Machine-learning estimates, not calculations

formula & theory & remark & work of interfacial separation [J m⁻²] \\
\hline
orthorhombic VB(010)/trigonal La2O2Se(0001) & ML-predicted r2SCAN+rVV10 & this method failed a lab check: work of separation & 1.84 \\
Pnma MoGe2(001) on Pnma Ca2GeO4(101) & ML-predicted r2SCAN+rVV10 & this method failed a lab check: work of separation & 1.45 \\